The following values are all machine-learning estimates of the named functional's results, rather than calculations or measurements. Some random noise has been added.

According to surrogate r2SCAN+rVV10, the film-substrate work of separation (including relaxation, with the impurity remaining on the surface where it is more stable) for an interface holding an amount of F equivalent to 2/3 ML between Ta(110) and Ti5Si3(10-10) (Mn5Si3 structure) (remark: this method has passed no lab check, and failed one on pairs that react) equals 1.44 J/m².
According to surrogate r2SCAN, the work of adhesion (energy per area to part the interface into relaxed surfaces, leaving the impurity where the energy is lower) for a layer of Au(001) on a substrate of antifluorite-type Li2O(110) with H at 2/3 monolayer coverage sandwiched between them (remark: not checked against measurements) equals 0.8 J/m2.
For an interface holding 9.3e14 atoms/cm² of F between CuAu(101) and rhombohedral perovskite-type LaAlO3(10-10) (remark: not checked against measurements), surrogate r2SCAN gives the relaxed separation work as about 1.5 J/m2.
If you need the interstitial trapping energy for the Nb_i defect added to a dopant-vacancy complex of composition BeV in Si (remark: all defects neutral), surrogate HSE06 gives 3.41 eV.
Note on the defect in Si made by adding the Cl_i defect to a cluster of four Sn substituted next to a vacancy: interstitial detachment energy (cost of moving the added interstitial far from the cluster, all species neutral) with surrogate HSE06 is 1.8 eV.
For the binding energy of the first-neighbour pair formed by the As-on-Se substitution and Sb on the Se sublattice in monolayer WSe2 (remark: all defects neutral), surrogate HSE06 yields 0.8 eV.
For the interfacial segregation energy for the Ru/Ge(110) interface with one Ti atom in an interstitial position (remark: an idealized interface), the surrogate r2SCAN value is -3.14 eV.
Surrogate HSE06 pair binding strength (energy by which the neutral pair lies below its separate neutral constituents) for Ag at an interstitial site with interstitial vanadium as its nearest neighbour in SiGe, ordered as zinc blende (the real alloy is random): 0.7 eV.
For the Hf interstitial sitting between the amorphous Dy2O3 film and the SiGe(001) surface (remark: an idealized interface; a learned potential made the glass), the interface segregation energy (referenced to the dopant inside the semiconductor, negative if the best interface site attracts it) expected from surrogate r2SCAN is about -6.6 eV.
Within the surrogate HSE06 approximation, the pair dissociation energy (energy needed to split the neutral pair into isolated neutral defects) for bixbyite In2O3 with one F atom in place of a host O atom sitting right next to Ru occupying one In site takes the value -0.1 eV.
The value we adopt for the surrogate HSE06 pairwise binding energy of rutile SnO2 with an empty O lattice site sitting right next to Ta at an interstitial site (remark: all defects neutral) is 1.0 eV.
Note that the surrogate HSE06 pairing energy (isolated neutral defects minus neutral pair, positive if bound) for a pair of adjacent defects in ZnO comprising one Co atom in place of a host Zn atom and Bi on the O sublattice is 2.4 eV.
The pairwise binding energy for the Co interstitial and Zn occupying one Si site in adjacent positions in the SiGe lattice (remark: all defects neutral), according to surrogate HSE06, is 1.5 eV.
For a system consisting of interstitial Nb at the boundary between SiGe(110) and a film of Zn (remark: an idealized interface), the surrogate r2SCAN segregation energy per atom (most stable interface position minus a position inside the semiconductor) is -1.88 eV.
